Predictions of a model fitted to DFT for known or invented materials:

* monoclinic PtHfLi4S6 (space group P2/m): ML-G0W0 with spin-orbit coupling predicted energy band gap 2.27 eV
* orthorhombic VZrB2 (space group Amm2): ML-r2SCAN G 169 GPa
* rhombohedral elemental antimony (space group R-3m), dilute Cu solute: ML-r2SCAN+rVV10 solution energy E_sol (elemental solute reference) 1.14 eV
* CuSiTeO5 (space group Pmma): ML-r2SCAN+rVV10 formation enthalpy -1.70 eV per atom
* tetragonal VO7N2(110) slab (space group I4/mcm): ML-r2SCAN+U E_surf 0.06 J m⁻²
* Ca3YPd4 (space group P4/mmm): ML-r2SCAN G 26.3 GPa
* Mn6CrSbO9F9 (space group P-1): ML-r2SCAN+U electron effective mass m* 2.75 mₑ
* rhombohedral Ir3Hf4 (space group R-3): ML-r2SCAN predicted energy band gap 0.00 eV